Values estimated by a neural network (not first-principles results).

[ML-r2SCAN+rVV10 with HSE06 band edges] R-3m CuInO2(11-20)/Pn-3m Cu2O(110) interface: valence band offset (film relative to the substrate) = -0.19 eV
[ML-r2SCAN+rVV10 with HSE06 band edges] Fm-3m RbBr(110)/P42/mnm MnF2(110) interface: valence band offset (film relative to the substrate) = -0.39 eV
[ML-r2SCAN+rVV10 with HSE06 band edges] F-43m GaP(110) on F-43m AlSb(111)B: valence band offset (film relative to the substrate) = -0.43 eV
[ML-r2SCAN+rVV10 with HSE06 band edges] Fm-3m PbF2(111)/R-3 Y6WO12(01-12) interface, lattice match 2: valence band offset (film relative to the substrate) = -0.55 eV
[ML-r2SCAN+rVV10 with HSE06 band edges] P63/mmc MoSe2(0001)/R-3m YOF(0001) interface: valence band offset (film relative to the substrate) = 2.13 eV
[ML-r2SCAN+rVV10 with HSE06 band edges] Pnma YAlO3(001)/P-3m1 Er2O2Se(0001) interface (remark: 4f levels left out): valence band offset (film relative to the substrate) = -2.55 eV
[ML-r2SCAN+rVV10 with HSE06 band edges] C2/m As2Te3(100)/Imm2 SrSi6N8(010) interface: valence band offset (film relative to the substrate) = 1.38 eV
[ML-r2SCAN+rVV10 with HSE06 band edges] P4/nmm SrHBr(001) on P3121 GeO2(10-11): valence band offset (film relative to the substrate) = 2.56 eV
[ML-r2SCAN+rVV10 with HSE06 band edges] P-3m1 CaMg2Bi2(0001) on Fd-3m Si(111): valence band offset (film relative to the substrate) = 0.63 eV
[ML-r2SCAN+rVV10 with HSE06 band edges] P3121 Te(10-10) on Fm-3m SrTe(100): valence band offset (film relative to the substrate) = 0.35 eV
[ML-r2SCAN+rVV10 with HSE06 band edges] I4/mmm Sr4P2O(101)/P-43m Cu3VS4(110) interface: valence band offset (film relative to the substrate) = 0.98 eV
[ML-r2SCAN+rVV10 with HSE06 band edges] P21/c Ba3P14(010)/P31c Si3N4(10-10) interface: valence band offset (film relative to the substrate) = 0.86 eV
[ML-r2SCAN+rVV10 with HSE06 band edges] Fd-3m ZnFe2O4(110)/F-43m BAs(110) interface: valence band offset (film relative to the substrate) = -1.70 eV
[ML-r2SCAN+rVV10 with HSE06 band edges] Pnma CaTiO3(010)/Pnma PrScO3(101) interface (remark: 4f levels left out): valence band offset (film relative to the substrate) = -0.06 eV
[ML-r2SCAN+rVV10 with HSE06 band edges] P42/mnm SnO2(100)/P4/nmm BiOF(001) interface: valence band offset (film relative to the substrate) = -0.18 eV
[ML-r2SCAN+rVV10 with HSE06 band edges] R3m MoS2(0001) on P21/m TiS3(001): valence band offset (film relative to the substrate) = 0.15 eV
[ML-r2SCAN+rVV10 with HSE06 band edges] Cmcm TlI(001)/R-3m Sb2Te2Se(0001) interface: valence band offset (film relative to the substrate) = -0.78 eV
[ML-r2SCAN+rVV10 with HSE06 band edges] P21/m HfS3(001) on F-43m GaAs(111)A, fit 3: valence band offset (film relative to the substrate) = -1.56 eV
[ML-r2SCAN+rVV10 with HSE06 band edges] Cmc21 Ca3Ti2O7(100) on F-43m CuI(110): valence band offset (film relative to the substrate) = -1.94 eV
[ML-r2SCAN+rVV10 with HSE06 band edges] Fm-3m Cs2TeCl6(100)/R-3m RbLuS2(0001) interface: valence band offset (film relative to the substrate) = -1.97 eV
[ML-r2SCAN+rVV10 with HSE06 band edges] Pbcn AlTaO4(010)/Fd-3m Si(110) interface: valence band offset (film relative to the substrate) = -3.83 eV
[ML-r2SCAN+rVV10 with HSE06 band edges] Pnma LaAsTe(100)/R-3m YOF(0001) interface: valence band offset (film relative to the substrate) = 5.19 eV
[ML-r2SCAN+rVV10 with HSE06 band edges] R-3m NaInSe2(10-11) on P-4m2 Ga2AsP(100) [zincblende (110)]: valence band offset (film relative to the substrate) = -1.07 eV
[ML-r2SCAN+rVV10 with HSE06 band edges] I4/mmm BaO2(001)/Pnma LaBO3(100) interface, lattice match 2: valence band offset (film relative to the substrate) = 1.13 eV